Estimates, from a fitted model

Columns: ML-estimated Young's modulus [gigapascals]; ML-estimated linear thermal expansion coefficient [10⁻⁶/K]
SiW3 (Pm-3n) | 416, 5.6
C1 Cu1 O1 S1 | 34.5, 17.1
C2 O7 Sc2 (C2/m) | 143, 8.0
InCo₀.₁Pt₀.₉ | 143, 12.3
W₂C₀.₉₉N₀.₀₁ | 427, 5.5
SbP₆H₃C | 27.8, 19.3
Ca2 Hf1 S4 | 71, 10.1
Hf1 Ni5 | 237, 10.9
Dy₀.₈Ta₀.₂ | 66, 8.6
C1 Fe2 O4 (Pnma) | 105, 11.6
Ho2Zr | 68, 9.4
H2N (Fm-3m) | 18.5, 33.0
GaFe2Ge4 | 163, 15.0
LaAl₀.₈Ni₄.₂ | 149, 12.3
Br1 O4 Sc1 W1 (C2/m) | 68, 9.5
PV2Ti2C3 (Fm-3m) | 399, 8.8
Mg1 Mn1 | 86, 20.5
Ti2Mn3H3O2 | 184, 13.1
Cr1 Nb1 V1 | 164, 7.1
Al1 Ba2 H10 O1 | 48.5, 18.8
Mn3 N3 O7 Ti7 | 239, 10.1
Er₃.₈Ca₁.₂Ge₄ | 116, 12.7
Cd1 Ge2 Nd2 | 114, 13.3
Zr2Mn | 76, 10.5